{"formula": "Y4Mg3(1 0 5)", "sg": "I4/mmm", "xc": "ML-r²SCAN", "work function [eV]": 3.45}
{"formula": "Be2GeTe4", "sg": "C2/m", "xc": "ML-r2SCAN+rVV10", "hole mass [m_e]": 0.35}
{"formula": "Cu5AlO4", "sg": "P4mm", "xc": "ML-r²SCAN", "estimated band gap [eV]": 0.00}
{"formula": "Ca3Mo2O2(PO4)4", "sg": "P-1", "xc": "ML-r2SCAN+U", "electron effective mass [m_e]": 12.9}
{"formula": "Ce2Ni5Cu5", "sg": "Pmmm", "xc": "ML-r²SCAN", "formation energy [eV/atom]": -0.23}
{"formula": "LaGa0.5Lu0.5O3–Ba0.5Pb0.5TiO3 heterointerface, (001) orientation, at the in-plane lattice constant of K0.5Ag0.5TaO3", "xc": "an ML model of a dielectric-dependent hybrid+SOC", "remark": "this method failed a lab check", "electron barrier from the first layer into the second [eV]": -3.47}
{"formula": "chalcopyrite CuInTe2(1 1 0)", "xc": "an ML model of the study of adsorption in HSE06 (starting from r2SCAN's structures)", "adsorption energy of CO by HSE06 [eV]": -0.41}
{"formula": "a-SiO2/(Ra,Ta)O_x/a-HfO2 (Ra:Ta = 75:25 in the interlayer)", "xc": "ML-r²SCAN", "remark": "a learned potential made the glass; this method failed a lab check; the HfO2 is largely crystalline", "threshold shift [V]": -0.950}
{"formula": "bcc Ta", "case": "isolated Ca solute atom", "xc": "ML-r²SCAN", "heat of solution from its element [eV]": 3.01}
{"formula": "PdAs2/Si(001)", "xc": "ML-r2SCAN with HSE06 band edges", "remark": "this method failed a lab check", "electron barrier [eV]": 0.60}
{"formula": "V3Ru3Si2", "sg": "R3m", "xc": "ML-r²SCAN", "plasma frequency [eV]": 1.94}
{"formula": "SrMg8Zn4", "sg": "I4/mmm", "xc": "ML-r²SCAN", "plasma frequency [eV]": 5.16}
{"formula": "ordered Ta0.5Nb0.5Bi3Se9", "sg": "P32", "xc": "ML-r²SCAN", "electron effective mass [m_e]": 0.99}
{"formula": "amorphous Nb0.7In0.3O2.2 on GaN", "xc": "ML-r2SCAN with hybrid band edges", "remark": "a learned potential made the glass; this method failed a lab check", "electron barrier [eV]": 0.62}
{"formula": "Hg0.6875Cd0.3125S–Hg0.0625Cd0.9375S heterointerface, (001) orientation, at the in-plane lattice constant of InAs", "xc": "ML-HSE06+SOC", "remark": "this method failed a lab check", "electron barrier from the first layer into the second [eV]": 0.72}
{"formula": "La2HgSiS4", "sg": "P-42m", "xc": "ML-HSE06", "estimated band gap [eV]": 0.09}